{"formula": "Lu2Mo3C2O13", "sg": "P41212", "xc": "ML-DFT-HSE06", "ion-clamped dielectric constant": 4.1}
{"formula": "CdAgP₄", "sg": "No. 7", "xc": "ML-HSEsol", "remark": "without LO-TO splitting", "highest Γ-point phonon frequency [1/cm]": 500}
{"formula": "beryllium diphosphide (1 1 0)", "sg": "No. 33", "case": "from the bulk band edges", "xc": "ML-DFT-r2SCAN", "ionization energy [eV]": 5.4}
{"formula": "face-centered cubic Pt (110) on cubic ZrRh₃ (110)", "xc": "ML-r2SCAN+rVV10", "remark": "this method failed a lab check", "work of separation W_sep [J/m2]": 5.7}
{"formula": "Tm8S3O3", "sg": "Pm-3m", "xc": "ML-DFT-r2SCAN", "formation energy per atom [eV atom⁻¹]": -2.2}
{"formula": "Li₃MgPt₂ (0 1 0)", "sg": "No. 69", "xc": "ML-r2SCAN+rVV10", "E_vac − E_F [eV]": 3.4}
{"formula": "HfTiAu₄ (0 0 1)", "sg": "No. 123", "xc": "ML-DFT-r2SCAN", "O adsorption energy (r2SCAN) [eV]": 0.7}
{"formula": "BaB2S4", "sg": "Cccm", "case": "interstitial B", "xc": "ML-r2SCAN+rVV10 with HSE06 band edges", "remark": "further charges may be stable", "E(0/-) - E_VBM [eV]": 2.7}